Surrogate-model predictions for possibly hypothetical materials (not calculations)

When hexagonal MoP (10-10) covered by rhombohedral Bi (0001) is calculated with ML-r2SCAN+rVV10, the shortest distance across is 2.84 Å.

We ran ML-r2SCAN+rVV10 on rhombohedral Al₂O₃ (0001) covered by cubic FeNi₃ (111) and found that its shortest distance across is 2.26 Å.

When orthorhombic Ba₂PdF₆ (100) covered by hexagonal MoP (10-11) is calculated with ML-r2SCAN+rVV10, the shortest distance across is 2.09 Å.

We ran ML-r2SCAN+rVV10 on cubic SiGe (110) covered by tetragonal Zr₅Te₄ (100) and found that its shortest distance across is 2.63 Å.

We ran ML-r2SCAN+rVV10 on orthorhombic SrCO₃ (001) covered by tetragonal RbN₃ (100) and found that its shortest distance across is 2.61 Å.

When cubic TiN (100) covered by orthorhombic GdAlO₃ (100) is calculated with ML-r2SCAN+rVV10, the shortest distance across is 1.98 Å.

When monoclinic MoO₂ (010) covered by hexagonal NdGa₂ (10-11) is calculated with ML-r2SCAN+rVV10, the shortest distance across is 1.97 Å.

When hexagonal GaN (11-20) covered by cubic Ag (110), coincidence cell 2 is calculated with ML-r2SCAN+rVV10, the shortest distance across is 2.26 Å.

We ran ML-r2SCAN+rVV10 on hexagonal SrP (10-10) covered by tetragonal LaCuOS (001) and found that its shortest distance across is 2.24 Å.

We ran ML-r2SCAN+rVV10 on orthorhombic BaB₂Se₆ (001) covered by InSe (0001) [P-6m2] and found that its shortest distance across is 3.53 Å.

When monoclinic Ga₂O₃ (100) covered by cubic Ti₃AlN (100) is calculated with ML-r2SCAN+rVV10, the shortest distance across is 1.96 Å.

We ran ML-r2SCAN+rVV10 on rhombohedral RbLuS₂ (0001) covered by orthorhombic ZrPtGe (001) and found that its shortest distance across is 3.53 Å.